Neural-network predictions for known or invented materials (not simulated directly):

When Pd$_2$SnSb [Pmmn] is calculated with ML-r2SCAN, the optical reflectivity R at 550 nm is 66.6 %.
When ZnCrO2(OH) [Cmc21] (at 300 K) is calculated with ML-r2SCAN+U, the lattice thermal conductivity κ$_L$ is 20.4 W/(m·K).
We ran ML-r2SCAN on La$_2$MnSb$_4$Ge$_3$ [P-4m2] and found that its T$_D$ is 210 K.
We ran ML-r2SCAN on LaCo$_2$SnN [Cmcm] and found that its mean atomic volume is 16.5 Å³/atom.
When Ni$_2$IrPd [Pmmm] is calculated with ML-r2SCAN, the imaginary part of the interband dielectric function at 0.75 eV is 109.
We ran ML-r2SCAN on MnPd6In [P4/mmm] and found that its elastic tensor component C$_{13}$ is 149 GPa.
We ran ML-r2SCAN+U shifted to the HSE06 gap on Cr4O5F2 [C2221] and found that its direct-transition absorption onset at α = 10 × 10⁴ cm⁻¹ is 4.20 eV.
When TaNb$_9$O [P4/mmm] is calculated with ML-r2SCAN, the average interband dielectric loss factor ε″ over the 800–2500 nm band is 50.3.